Estimates only: a machine-learned model predicted what each named method would give, and no value below is a calculation or measurement. Some random noise has been added.

Estimated r2SCAN | a film of Sn(100) on α-MoB-type WB(110) with C at a coverage of 0.50 ML at the interface (remark: not checked against measurements) | relaxed adhesion energy (work per area to split the interface, minimized over which surface keeps the impurity) | 1.07 J/m²
For reference, the estimated HSE06 interstitial binding energy (relative to the existing neutral cluster and a distant neutral interstitial, positive if bound) for Ge containing interstitial Mn attached to a complex of one vacancy and three P on adjoining lattice sites is 3.94 eV.
In the case of substitutional B on the Si site sitting between the VGe2 (CrSi2 type) film and the SiGe(001) surface (remark: an idealized interface), the energy of segregation (dopant at the optimal interface site minus dopant in the semiconductor) from estimated r2SCAN is -0.2 eV.
For reference, the estimated HSE06 cumulative binding energy for a cluster of two Sn and one In substituted next to a vacancy in germanium (remark: all defects neutral) is 2.5 eV.
For the HfN/Si(110) heterointerface hosting an extra Na atom between lattice sites (remark: an idealized interface), the segregation energy (negative when the best interface site is more stable than a site inside the semiconductor) at the estimated r2SCAN level of theory is -0.70 eV.
As for Be(0001) on YB2(10-11) (aluminium diboride structure) with 11.4 atoms of N per square nanometre between them (remark: this method has passed no lab check, and failed one on pairs that react), the interfacial work of separation with estimated r2SCAN+rVV10 comes out at 2.1 J/m².
For an extra Ni atom between lattice sites and the Cu interstitial on neighbouring sites in SiGe, ordered as zinc blende (the real alloy is random), the pairing energy (isolated neutral defects minus neutral pair, positive if bound) at the estimated HSE06 level of theory is 0.6 eV.
Property: relaxed work of separation; system: the W(110)/rock salt-type MgO(110) boundary decorated with H at 0.91 monolayer coverage (remark: this method failed a lab check: a work of adhesion's change between two substrates); estimated r2SCAN+rVV10 value: 1.07 J/m².
For the relaxed work of separation of the Cr(110)/NaF(001) (rock salt structure) interface after the addition of 1/2 ML of Cl (remark: this method failed a lab check: a work of adhesion's change between two substrates), estimated r2SCAN+rVV10 yields 0.5 J/m².
For a single Li interstitial placed at the Cu3Se2-on-Si(110) interface (remark: an idealized interface), the segregation energy per atom (most stable interface position minus a position inside the semiconductor) expected from estimated r2SCAN is about -1.5 eV.
